Estimates, from a fitted model

Columns: ML-estimated average atomic volume [Å³/atom]; ML-estimated volume modulus [GPa]; ML-estimated highest zone-centre phonon frequency [wavenumbers]
TbS0.99P0.01F is 16.5 113 367
CuAg2O2 is 13.8 95 569
H₅WC₆BrN₂O₄ is 12.7 12.3 3288
CaSiPb is 26 43.8 330
As0.15Sb0.85 (R-3m) is 29 41.3 169
ScPt₃Si₇ (No. 167) is 15.6 169 445
Na₂CaGe is 27 29.9 220
Na₄Ca₃F₁₀ (No. 64) is 13.7 55 436
TlCr₃S₂ is 17.4 72 361
Sr₂CaCe₂C is 37 24.3 341
Rb2AgBiCl5.87I0.13 is 31 26.4 277
Al₈H₇BrO₂Ir is 13.1 55 1732
NdReSO₈ is 14.4 49.6 1332
PH₁₁C₃TaClO is 11.1 11.6 3317
CrP₅C₆Cl₅F₅ is 21 8.4 1518
Zn₂CuAs₁.₉₂V₀.₀₈O₈ is 12.1 78 942